1. β-SiB₃(110)/hexagonal CdSe(101̄0) interface: ML-r2SCAN+rVV10 with HSE06 band edges valence offset (film less substrate) 0.40 eV
2. I4/mmm PbF4(001) on Pmc21 AlGaN2(010) [wurtzite (10-10)], fit 2: ML-r2SCAN+rVV10 with HSE06 band edges valence offset (film less substrate) -2.52 eV
3. cubic Ar(100)/cubic GaAs(100) interface: ML-r2SCAN+rVV10 with HSE06 band edges valence offset (film less substrate) -6.23 eV
4. palmierite-type Ba₃V₂O₈(0001)/cubic NaF(100) interface, coincidence cell 2: ML-r2SCAN+rVV10 with HSE06 band edges valence offset (film less substrate) 2.24 eV
5. P-3m1 Ge2Sb2Te5(0001) on P42/mnm SnO2(100): ML-r2SCAN+rVV10 with HSE06 band edges valence offset (film less substrate) 3.43 eV
6. orthorhombic As₂O₅(100)/PbFCl-type NdOCl(001) interface: ML-r2SCAN+rVV10 with HSE06 band edges (remark: 4f levels left out) valence offset (film less substrate) -1.80 eV
7. monoclinic As₂Te₃(001)/rhombohedral Ba₂PCl(0001) interface: ML-r2SCAN+rVV10 with HSE06 band edges valence offset (film less substrate) -0.27 eV
8. orthorhombic GeSe(001)/orthorhombic LaGaO₃(100) interface: ML-r2SCAN+rVV10 with HSE06 band edges valence offset (film less substrate) 3.07 eV